{"formula": "orthorhombic Ra3Sc4O9", "sg": "Iba2, no. 45", "case": "Co replacing Sc (Co_Sc)", "xc": "ML-DFT-HSE06", "remark": "further charges may be stable", "trap level Et − Ev (0/−) [eV]": 1.93}
{"formula": "tetragonal Co2CdSnSe4", "sg": "I-42m, no. 121", "case": "vacant Co site (Va_Co)", "xc": "ML-r²SCAN with HSE06 band edges", "remark": "further charges may be stable", "trap level Et − Ev (0/−) [eV]": 0.43}
{"formula": "tetragonal Al2SbAs", "sg": "P-4m2, no. 115", "case": "W replacing Sb (W_Sb)", "xc": "ML-r²SCAN+rVV10 with HSE06 band edges", "remark": "further charges may be stable", "trap level Et − Ev (0/−) [eV]": 0.46}
{"formula": "Ge(SeO3)2", "sg": "P21/c", "case": "Al on Ge's site", "xc": "ML-r²SCAN with HSE06 band edges", "remark": "further charges may be stable", "trap level Et − Ev (0/−) [eV]": 1.37}
{"formula": "AlAg2SbPdS5", "sg": "P63/m", "case": "Ag vacancy", "xc": "ML-r²SCAN with HSE06 band edges", "remark": "further charges may be stable", "trap level Et − Ev (0/−) [eV]": 0.05}
{"formula": "tetragonal Cu2InBS4", "sg": "I-4, no. 82", "case": "Te replacing S (Te_S)", "xc": "ML-DFT-HSE06", "remark": "further charges may be stable", "trap level Et − Ev (0/−) [eV]": 2.41}
{"formula": "tetragonal MgGa2SiN4", "sg": "I-42m, no. 121", "case": "C replacing N (C_N)", "xc": "ML-DFT-HSE06", "remark": "further charges may be stable", "trap level Et − Ev (0/−) [eV]": 1.96}
{"formula": "Ba3Si2P4", "sg": "P21/c", "case": "C on P's site", "xc": "ML-r²SCAN+rVV10 with HSE06 band edges", "remark": "further charges may be stable", "trap level Et − Ev (0/−) [eV]": 0.62}
{"formula": "tetragonal Sn3O4", "sg": "P4_2/mbc, no. 135", "case": "N replacing O (N_O)", "xc": "ML-r²SCAN with HSE06 band edges", "remark": "further charges may be stable", "trap level Et − Ev (0/−) [eV]": 0.60}
{"formula": "monoclinic GeSeS", "sg": "P2_1/c, no. 14", "case": "F replacing Se (F_Se)", "xc": "ML-DFT-HSE06", "remark": "further charges may be stable", "trap level Et − Ev (0/−) [eV]": 1.44}
{"formula": "monoclinic Bi3InSn2Se8", "sg": "C2/m, no. 12", "case": "Mg replacing In (Mg_In)", "xc": "ML-r²SCAN+rVV10 with HSE06 band edges", "remark": "further charges may be stable", "trap level Et − Ev (0/−) [eV]": 0.00}
{"formula": "monoclinic ZrS3", "sg": "P2_1/m, no. 11", "case": "N replacing S (N_S)", "xc": "ML-r²SCAN+rVV10 with HSE06 band edges", "remark": "further charges may be stable", "trap level Et − Ev (0/−) [eV]": 1.23}
{"formula": "Rb2LiVS4", "sg": "Fddd", "case": "Mo on V's site", "xc": "ML-r²SCAN with HSE06 band edges", "remark": "further charges may be stable", "trap level Et − Ev (0/−) [eV]": 2.85}
{"formula": "trigonal InBiAs2O8", "sg": "P321, no. 150", "case": "Sn replacing Bi (Sn_Bi)", "xc": "ML-DD-RSH-CAM", "remark": "further charges may be stable", "trap level Et − Ev (0/−) [eV]": 3.50}
{"formula": "monoclinic Cs4In6Te2Se9", "sg": "P2_1/c, no. 14", "case": "vacant Se site (Va_Se)", "xc": "ML-r²SCAN+rVV10 with HSE06 band edges", "remark": "further charges may be stable", "trap level Et − Ev (0/−) [eV]": 2.08}
{"formula": "FeSi64", "sg": "P-43m", "case": "B on Si's site", "xc": "ML-r²SCAN with HSE06 band edges", "remark": "further charges may be stable", "trap level Et − Ev (0/−) [eV]": 0.08}
{"formula": "hexagonal YCuO2", "sg": "P6_3/mmc, no. 194", "case": "H replacing O (H_O)", "xc": "ML-r²SCAN with HSE06 band edges", "remark": "further charges may be stable", "trap level Et − Ev (0/−) [eV]": 2.14}
{"formula": "rhombohedral Mg3SbN", "sg": "R-3m, no. 166", "case": "N antisite on the Sb site (N_Sb)", "xc": "ML-DD-RSH-CAM", "remark": "further charges may be stable", "trap level Et − Ev (0/−) [eV]": 1.36}
{"formula": "rhombohedral RaZrO3", "sg": "R-3c, no. 167", "case": "native Zr interstitial (Zr_i)", "xc": "ML-DD-RSH-CAM", "remark": "further charges may be stable", "trap level Et − Ev (0/−) [eV]": 5.14}
{"formula": "rhombohedral SnGe7Te8", "sg": "R3m, no. 160", "case": "N replacing Te (N_Te)", "xc": "ML-r²SCAN+rVV10 with HSE06 band edges", "remark": "further charges may be stable", "trap level Et − Ev (0/−) [eV]": 0.00}
{"formula": "CaMoO4", "sg": "I41/a", "case": "Ca on Mo's site", "xc": "ML-r²SCAN with HSE06 band edges", "remark": "further charges may be stable", "trap level Et − Ev (0/−) [eV]": 2.16}
{"formula": "cubic Cd3BeS4", "sg": "P-43m, no. 215", "case": "Li replacing Cd (Li_Cd)", "xc": "ML-r²SCAN with HSE06 band edges", "remark": "further charges may be stable", "trap level Et − Ev (0/−) [eV]": 0.46}
{"formula": "orthorhombic MgCaTe2", "sg": "Pmn2_1, no. 31", "case": "Te antisite on the Mg site (Te_Mg)", "xc": "ML-r²SCAN+rVV10 with HSE06 band edges", "remark": "further charges may be stable", "trap level Et − Ev (0/−) [eV]": 1.57}
{"formula": "tetragonal Hf3GeO8", "sg": "I-42m, no. 121", "case": "Al replacing Hf (Al_Hf)", "xc": "ML-r²SCAN with HSE06 band edges", "remark": "further charges may be stable", "trap level Et − Ev (0/−) [eV]": 0.97}
{"formula": "orthorhombic SrMgO2", "sg": "Cmcm, no. 63", "case": "native O interstitial (O_i)", "xc": "ML-DFT-HSE06", "remark": "further charges may be stable", "trap level Et − Ev (0/−) [eV]": 2.78}
{"formula": "double perovskite Sr2YTaO6", "case": "Te replacing Ta (Te_Ta)", "xc": "ML-r²SCAN with HSE06 band edges", "remark": "further charges may be stable", "trap level Et − Ev (0/−) [eV]": 3.82}
{"formula": "AgGaSeTe", "sg": "I212121", "case": "Te vacancy", "xc": "ML-DD-RSH-CAM", "remark": "further charges may be stable", "trap level Et − Ev (0/−) [eV]": 1.06}
{"formula": "cubic MgAl2O4", "sg": "Fd-3m, no. 227", "case": "N replacing O (N_O)", "xc": "ML-DFT-HSE06", "remark": "further charges may be stable", "trap level Et − Ev (0/−) [eV]": 2.77}
{"formula": "YAl7N8", "sg": "Cm", "case": "Si on N's site", "xc": "ML-r²SCAN with HSE06 band edges", "remark": "further charges may be stable", "trap level Et − Ev (0/−) [eV]": 2.52}
{"formula": "hexagonal SrCaP2", "sg": "P-62m, no. 189", "case": "C replacing P (C_P)", "xc": "ML-r²SCAN+rVV10 with HSE06 band edges", "remark": "further charges may be stable", "trap level Et − Ev (0/−) [eV]": 0.98}
{"formula": "orthorhombic HgZn3Te4", "sg": "Pmn2_1, no. 31", "case": "O replacing Te (O_Te)", "xc": "ML-r²SCAN+rVV10 with HSE06 band edges", "remark": "further charges may be stable", "trap level Et − Ev (0/−) [eV]": 1.40}